MoPt₂Si₃ on a Ga₂AsSb(001) substrate by ML-r2SCAN with HSE06 band edges (remark: this method failed a lab check) -> electron barrier 0.17 eV
Nb₆C₅ on a ZnS(001) substrate by ML-r2SCAN with HSE06 band edges (remark: this method failed a lab check) -> electron barrier 1.01 eV